Machine-learning estimates, not calculations

Within surrogate r²SCAN+rVV10, ZrRu (100) deposited on Nb3S4 (11-20) is found to have a work of separation of 2.6 J/m².
Within surrogate r²SCAN+rVV10, Mo (110)/LaPO4 (010) (monazite structure) (remark: this method failed a lab check: a work of adhesion's change between two substrates) is found to have a work of separation of 1 J/m².
Within surrogate r²SCAN+rVV10, Cd(0001) on Zr-ended SrZrO3(101) (orthorhombic perovskite structure) (remark: this method failed a lab check: a work of adhesion's change between two substrates) is found to have a work of separation of 0.6 J/m².
Within surrogate r²SCAN+rVV10, SiC2N4 (100) deposited on Li2AgSb (100) is found to have a work of separation of 1.5 J/m².
Within surrogate r²SCAN+rVV10, LaPt2 (111) deposited on TaSi2 (0001) is found to have a work of separation of 3.3 J/m².
Within surrogate r²SCAN+rVV10, NiB (010) deposited on V3Sb (110) is found to have a work of separation of 4.3 J/m².
Fd-3m Si(111) on P63/mmc CuScO2(10-10) was studied in surrogate r²SCAN+rVV10, where its work of separation equals 1.6 J/m².
Im-3m Mo(110) on Fm-3m CaS(100) was studied in surrogate r²SCAN+rVV10 (remark: this method failed a lab check: work of separation), where its work of separation equals 1.3 J/m².
I4/mcm Fe2B(211) on Cmcm ZrGe2(010) was studied in surrogate r²SCAN+rVV10, where its work of separation equals 3.2 J/m².
bcc W (111) deposited on Ag3AsS4 (010) was studied in surrogate r²SCAN+rVV10 (remark: this method failed a lab check: work of separation), where its work of separation equals 3.1 J/m².
Within surrogate r²SCAN+rVV10, Pnma Ru2Si(100) on Fd-3m Si(110) (remark: this method failed a lab check: work of separation) is found to have a work of separation of 4.9 J/m².
Within surrogate r²SCAN+rVV10, Nb3Sn (111) deposited on TiGe2 (010) is found to have a work of separation of 3.3 J/m².
Within surrogate r²SCAN+rVV10, Pd7Se4 (010) deposited on Nb3Ge (110) is found to have a work of separation of 4.5 J/m².
Within surrogate r²SCAN+rVV10, cubic C (100) deposited on GaP (110) is found to have a work of separation of 3.6 J/m².
Within surrogate r²SCAN+rVV10, fcc Co (111) deposited on CuS (0001) is found to have a work of separation of 2.8 J/m².
V3B4 (112) deposited on Ti (10-10) was studied in surrogate r²SCAN+rVV10, where its work of separation equals 4.9 J/m².
Within surrogate r²SCAN+rVV10, BiTi8O7 (010) deposited on Mg3Nb6O11 (10-10) (remark: this method failed a lab check: work of separation) is found to have a work of separation of 1.8 J/m².
Within surrogate r²SCAN+rVV10, Ce (111)/SrHfO3 (001) (orthorhombic perovskite structure) (remark: this method failed a lab check: a work of adhesion's change between two substrates) is found to have a work of separation of 1.7 J/m².
Cr5B3 (112) deposited on Pm (0001) was studied in surrogate r²SCAN+rVV10, where its work of separation equals 3.7 J/m².
Within surrogate r²SCAN+rVV10, P63/mmc V2AlC(0001) on R-3 CaPdF6(11-20) (remark: this method failed a lab check: work of separation) is found to have a work of separation of 4.4 J/m².
Within surrogate r²SCAN+rVV10, cubic La (111) deposited on AgCu2PS4 (010) (remark: this method failed a lab check: work of separation) is found to have a work of separation of 3.1 J/m².
Within surrogate r²SCAN+rVV10, Mo3Ga (111) deposited on Ge2As2Te5 (0001) (remark: this method failed a lab check: work of separation) is found to have a work of separation of 2.9 J/m².
ScSe (100) deposited on YScO3 (001) was studied in surrogate r²SCAN+rVV10 (remark: this method failed a lab check: work of separation), where its work of separation equals 1.1 J/m².
Pm-3m NdB6(111) on P-6m2 MoC(10-10) was studied in surrogate r²SCAN+rVV10, where its work of separation equals 3.1 J/m².